Approximate values from a learned model for real and hypothetical materials

With ML-r²SCAN shifted to the HSE06 gap, we obtain for hexagonal AgY3SiS7 (space group P63, No. 173) a direct absorption at 589 nm of 0.0 per μm.

With ML-r2SCAN meta-GGA, we obtain for hexagonal VCaTe (space group P63mc, No. 186) an interband ε2 (5 eV) of 7.26.

With ML-r2SCAN meta-GGA, we obtain for Ba2CdO2(SeO4) (space group P-1) a highest polar longitudinal frequency of 872 cm-1.

With ML-r²SCAN+rVV10 with HSE06 band edges, we obtain for the Pt2Te3(0001) [R-3m]/TiO2(101) [I41/amd] interface, lattice match 2 (remark: this method failed a lab check) a hole barrier of 3.32 eV.